Surrogate-model predictions

| compound | symmetry | case | method | result |
|---|---|---|---|---|
| monoclinic ZrO2 | P21/c | B on Zr's site next to Ga on Zr's site | ML-HSE06 hybrid DFT | association energy (energy cost of separating the pair) for B_Zr^{0} + Ga_Zr^{0} → (B_Zr-Ga_Zr)^{0} 1.34 eV |
| diamond-cubic Ge | Fd-3m | Te on Ge's site next to interstitial H | surrogate HSE06 hybrid DFT | association energy (energy cost of separating the pair) for Fermi level at the valence band maximum 0.41 eV |